Compound  Space group  System  Method  Energy of adsorption of hydrogen from D4-corrected HSE06 [eV]
Ir6Pd5Ge6  Amm2  (110) surface  an ML model of the study of adsorption in HSE06+D4 (starting from r2SCAN+rVV10's structures)  -0.92